ML estimates for known or invented materials (not calculations)

We ran ML-r²SCAN shifted to the HSE06 gap on In₇Mg₁₄Dy₂P₇O₄₅ (C2/c, no. 15) and found that its onset of direct absorption at 1 per μm is 5.21 eV.
We ran ML-r²SCAN on CaIn3Zn3 (P63/m) and found that its absorption of a small sphere in water (400 to 700 nm) is 7.67 μm²/μm³.
We ran ML-HSE06 with spin–orbit coupling on the Al₀.₉₃₇₅Ga₀.₀₆₂₅As₀.₁₈₇₅Sb₀.₈₁₂₅/InAs heterojunction (substrate: GaSb(001)) and found that its predicted first layer's gap is 1.42 eV.
When AgFeMgSc (F4̄3m, no. 216) is calculated with ML-r²SCAN, the reflectance (650 nm) is 59.5 %.
We ran ML-r²SCAN on Ga₉Mo₂Ca (P4/mmm, no. 123) and found that its sunlight absorbed by an opaque piece is 46.6 %.
When Y₅Te₅Se₂ (C2/m, no. 12) is calculated with ML-r²SCAN+rVV10, the width of hyperbolic range is 0.339 eV.
We ran ML-HSE06 on FrMgAsO4 (P21/m) and found that its net magnetic moment is 0.000 μB per atom.
When RbPuHBr6 (P1) is calculated with ML-r²SCAN+rVV10, the distance to the next conduction band of its spin is 0.08 eV.
When Vac_{O}⁰ in IrAl₃Be₂O₈ (Fd3̄m, no. 227) (O-rich) is calculated with ML-r²SCAN, the change of net moment is 0.00 μB.
We ran ML-r²SCAN on GaAu₂Mn₂Ba₂O₈Cl (P4/mmm, no. 123) and found that its hole mass (in the ab plane) is 1.18 m_e.
We ran ML-r²SCAN on Al₄InRh₃La₂ (P4̄m2, no. 115) and found that its permittivity at 633 nm (ε1) is -2.4.
We ran ML-r²SCAN on Mg3AgBi6Au2 (C2/m) and found that its interband ε2 (5 eV) is 4.53.